TaV2/Si(110) metal-semiconductor junction by ML-r2SCAN with HSE06 band edges (remark: this method failed a lab check) -> Schottky barrier height for electrons 0.44 eV
β-Al0.75Ga1.25O3/β-Al0.25In0.25Ga1.5O3 on β-Al0.5In0.5GaO3(010) by an ML model of a dielectric-dependent hybrid + SOC (remark: this method failed a lab check) -> barrier height for holes going from the first layer to the second layer 0.02 eV
amorphous Si17.3Al12.5Y10.5O40.6N19.1 by ML-DFT (r2SCAN) (remark: a learned potential made the glass) -> estimated bandgap energy with band tails included 3.49 eV
K6Cu2MoWS3O17 (space group I-4), T = 300 K by ML-DFT (r2SCAN) -> isotopically pure lattice thermal conductivity 0.54 W/mK
Sr3Ca7Sc4 (space group C2/m) by ML-DFT (r2SCAN) -> estimated bandgap energy 0.00 eV
amorphous Si26.3Zr8.3O57.5N7.8 by ML-r2SCAN+rVV10 (remark: a learned potential made the glass) -> energy of formation -2.83 eV atom⁻¹
CoNbTiMo (space group F-43m) by ML-DFT (r2SCAN) -> bulk modulus K 188 GPa
Dy2CuGe4O12 (space group P-1) by ML-r2SCAN+U and HSE06 -> high-frequency dielectric constant ε_∞ 3.20
C12H16N4NiO4S (space group C2/c) by ML-r2SCAN+rVV10 -> estimated bandgap energy 2.49 eV
Sr2FeSeO8 (space group P-1) by ML-DFT (r2SCAN) -> bulk modulus K 74 GPa
PbGeSe2(11-20) slab (space group R3m) by ML-r2SCAN+rVV10 -> surface energy γ 0.41 J/m2
CrCoNiCuH4(11-20) slab (space group P3m1) by ML-DFT (r2SCAN) -> work function Φ 4.55 eV
amorphous As17Sb14Ge32Te37 by ML-r2SCAN+D3 (remark: a learned potential made the glass) -> estimated band gap excluding tail states 0.99 eV
GeRuO4 (space group I4_1/a) by ML-r2SCAN+U -> estimated bandgap energy 0.52 eV
Zn impurity in Pt at T = 550 K by ML-DFT (r2SCAN) -> grain-boundary segregation free energy ΔG_seg 0.01 eV
crystalline CTaN2–ZrO2 interface by ML-DFT (r2SCAN) (remark: a learned potential made the glass; this method failed a lab check) -> effective gate work function φ_m,eff 4.14 eV
Ni2TaSi (space group Cmcm) by ML-DFT (r2SCAN) -> E_f -0.56 eV atom⁻¹
Cu(110) (Fm-3m)/LaMg3(100) (Fm-3m) interface by ML-r2SCAN+rVV10 (remark: this method failed a lab check) -> separation work 2.66 J/m2
Al10InCuTe3S14 (space group P2_1/c), Al-site vanadium, optimal growth conditions for forming the defect by ML-r2SCAN+rVV10 with HSE06 band edges (remark: further charges may be stable) -> defect formation energy with E_F halfway between the VBM and CBM 0.91 eV
ScPd on β-Ga2O3(100) by ML-r2SCAN with HSE06 band edges (remark: this method failed a lab check) -> Schottky barrier height for electrons 0.05 eV
amorphous Zr55Co29Y16 oxide by ML-r2SCAN+rVV10 (remark: a learned potential made the glass) -> Young's modulus E 126 GPa
bilayer ZnSeO3(H2O) by ML-r2SCAN+rVV10 (remark: this method failed a lab check) -> interfacial work of separation 0.267 J/m2
Ta3Sn/Ge(110) metal-semiconductor junction by ML-r2SCAN with HSE06 band edges (remark: this method failed a lab check) -> Schottky barrier height for electrons 0.54 eV
In0.875Ga0.125P/In0.8125Al0.1875P0.6875Sb0.3125 on InP(001) by ML-HSE06 + SOC (remark: this method failed a lab check) -> barrier height for holes going from the first layer to the second layer -0.58 eV
Ca(111) on CaZrO3(001) (orthorhombic perovskite structure) by ML-r2SCAN+rVV10 with HSE06 band edges -> Schottky barrier height for electrons 0.72 eV
Cl impurity in Ag at T = 750 K by ML-DFT (r2SCAN) -> grain-boundary segregation free energy ΔG_seg -0.48 eV
interface of GaAsSb (Sb content 6.25%) with InGaAs (In content 6.25%), (110) orientation, at the in-plane lattice constant of GaAs by ML-HSE06 + SOC (remark: this method failed a lab check) -> barrier height for electrons going from the first layer to the second layer -0.04 eV
amorphous GeTeSe (atomic ratio Ge:Te:Se = 14:44:42) by ML-r2SCAN+rVV10 (remark: a learned potential made the glass) -> Young's modulus E 16.5 GPa
interface of β-AlIn0.25Ga0.75O3 with β-(In0.25Ga0.75)2O3, (−201) orientation, at the in-plane lattice constant of β-Ga2O3 by an ML model of a dielectric-dependent hybrid + SOC (remark: this method failed a lab check) -> barrier height for electrons going from the first layer to the second layer -0.79 eV
Sr2PbSnTe4(01-15) slab (space group R-3m) by ML-DFT (r2SCAN) -> surface energy γ 0.31 J/m2
monolayer antimonene contacted by Mg(10-10) by ML-r2SCAN+rVV10 with HSE06 band edges (remark: this method failed a lab check) -> Schottky barrier height for electrons 0.65 eV
interface of GeSn (Sn content 12.5%) with AlGaAs (Al content 43.75%), (001) orientation, at the in-plane lattice constant of InP by ML-HSE06 + SOC (remark: this method failed a lab check) -> barrier height for electrons going from the first layer to the second layer 0.53 eV